S migration by the interstitial mechanism in Hf6C3S2 (C2/m) (path: the easiest) was studied in ML-r2SCAN on a learned potential's paths, where its migration energy ΔE$_{m}$ equals 2.24 eV.